- 1L-PbI<sub>2</sub> contacted by Ta (111): ML-r²SCAN+rVV10 with HSE06 band edges (remark: this method failed a lab check) Φ<sub>Bn</sub> -0.10 eV
- monolayer TiS3 on PdTe2: ML-r²SCAN+rVV10 with HSE06 band edges (remark: this method failed a lab check) Φ<sub>Bn</sub> 0.34 eV
- monolayer WSi2N4 on IrO2(110): ML-r²SCAN+rVV10 with HSE06 band edges (remark: this method failed a lab check) Φ<sub>Bn</sub> 2.16 eV
- 1L-SnS<sub>2</sub> contacted by ZrSiS: ML-r²SCAN+rVV10 with HSE06 band edges (remark: this method failed a lab check) Φ<sub>Bn</sub> 0.26 eV
- 1L-PdSe<sub>2</sub> contacted by Pt (110): ML-r²SCAN+rVV10 with HSE06 band edges (remark: this method failed a lab check) Φ<sub>Bn</sub> 1.00 eV
- 1L-HfS<sub>2</sub> contacted by Ag (111): ML-r²SCAN+rVV10 with HSE06 band edges (remark: this method failed a lab check) Φ<sub>Bn</sub> 0.24 eV
- 1L-PdS<sub>2</sub> contacted by Tl (10-10): ML-r²SCAN+rVV10 with HSE06 band edges (remark: this method failed a lab check) Φ<sub>Bn</sub> 0.43 eV
- 1L-SnS contacted by Ni (111): ML-r²SCAN+rVV10 with HSE06 band edges (remark: this method failed a lab check) Φ<sub>Bn</sub> 0.77 eV
- 1L-WSi<sub>2</sub>N<sub>4</sub> contacted by Td-MoTe<sub>2</sub>: ML-r²SCAN+rVV10 with HSE06 band edges (remark: this method failed a lab check) Φ<sub>Bn</sub> 1.68 eV
- 1L-WSSe (S side down) contacted by Au (110): ML-r²SCAN+rVV10 with HSE06 band edges (remark: this method failed a lab check) Φ<sub>Bn</sub> 0.48 eV
- 1L-Bi<sub>2</sub>Se<sub>3</sub> contacted by Ir (111): ML-r²SCAN+rVV10 with HSE06 band edges (remark: this method failed a lab check) Φ<sub>Bn</sub> -0.64 eV
- 1L-h-BN contacted by Ag (111): ML-r²SCAN+rVV10 with HSE06 band edges (remark: this method failed a lab check) Φ<sub>Bn</sub> 2.67 eV
- 1L-Bi<sub>2</sub>Se<sub>3</sub> contacted by Hf (10-10): ML-r²SCAN+rVV10 with HSE06 band edges (remark: this method failed a lab check) Φ<sub>Bn</sub> -0.46 eV
- monolayer SnS on Re(0001): ML-r²SCAN+rVV10 with HSE06 band edges (remark: this method failed a lab check) Φ<sub>Bn</sub> 0.91 eV
- 1L-ZrNCl contacted by PdBi<sub>2</sub>: ML-r²SCAN+rVV10 with HSE06 band edges (remark: this method failed a lab check) Φ<sub>Bn</sub> 0.14 eV
- 1L-ZrSe<sub>2</sub> contacted by W (111): ML-r²SCAN+rVV10 with HSE06 band edges (remark: this method failed a lab check) Φ<sub>Bn</sub> 0.34 eV
- monolayer α-In2Se3 (tetrahedral In down) on Cu(111): ML-r²SCAN+rVV10 with HSE06 band edges (remark: this method failed a lab check) Φ<sub>Bn</sub> 0.28 eV
- monolayer BiOCl on Au(110): ML-r²SCAN+rVV10 with HSE06 band edges (remark: this method failed a lab check) Φ<sub>Bn</sub> -0.09 eV
- 1L-GaS contacted by TaSe<sub>2</sub>: ML-r²SCAN+rVV10 with HSE06 band edges (remark: this method failed a lab check) Φ<sub>Bn</sub> 1.95 eV
- monolayer h-BN on TaS2: ML-r²SCAN+rVV10 with HSE06 band edges (remark: this method failed a lab check) Φ<sub>Bn</sub> 3.99 eV
- 1L-SnO contacted by Co (10-10): ML-r²SCAN+rVV10 with HSE06 band edges (remark: this method failed a lab check) Φ<sub>Bn</sub> 1.78 eV
- 1L-phosphorene contacted by CoSi<sub>2</sub> (110): ML-r²SCAN+rVV10 with HSE06 band edges (remark: this method failed a lab check) Φ<sub>Bn</sub> 0.58 eV
- 1L-phosphorene contacted by Ti<sub>3</sub>C<sub>2</sub>Cl<sub>2</sub>: ML-r²SCAN+rVV10 with HSE06 band edges (remark: this method failed a lab check) Φ<sub>Bn</sub> 0.72 eV
- 1L-PtS<sub>2</sub> contacted by PdTe<sub>2</sub>: ML-r²SCAN+rVV10 with HSE06 band edges (remark: this method failed a lab check) Φ<sub>Bn</sub> 0.74 eV